Surrogate-model predictions

formula  functional  remark  work of separation (WoS) [J/m^2]
Y4C5(010) (Pbam)/HfSe2(0001) (P-3m1) interface  estimated r²SCAN+rVV10  this method failed a lab check: work of separation  1.4